Estimated by a model fitted to DFT

## trigonal CaMg2Sb2(0001) covered by trigonal SiO2(10-11)
ML-r2SCAN+rVV10 results
interface separation energy: 1.83 J/m^2

## La(001) coating on β-NaFeO2-structured MgSiN2(100)
ML-r2SCAN+rVV10 results
remark: this method failed its lab check
work of interfacial separation per unit area: 2.04 J/m^2

## distorted antiperovskite Ca3AsN(100) covered by rhombohedral NiS(02-21)
ML-r2SCAN+rVV10 results
remark: this method failed a lab check: work of separation
interface separation energy: 1.23 J/m^2

## F-43m AlP(111)A on P63/mmc GaS(0001)
ML-r2SCAN+rVV10 results
interface separation energy: 0.27 J/m^2

## orthorhombic Ag2BaSnS4(001) covered by cubic V3Ge(110)
ML-r2SCAN+rVV10 results
remark: this method failed a lab check: work of separation
interface separation energy: 3.2 J/m^2

## trigonal ZrS2(0001) covered by cubic YH2(111)
ML-r2SCAN+rVV10 results
remark: this method failed a lab check: work of separation
interface separation energy: 1.79 J/m^2

## Fd-3m LiGa(111) on Pm-3m PrHg(110)
ML-r2SCAN+rVV10 results
interface separation energy: 1.31 J/m^2

## orthorhombic LaYO3(100) covered by orthorhombic Rh2S3(001)
ML-r2SCAN+rVV10 results
interface separation energy: 1.55 J/m^2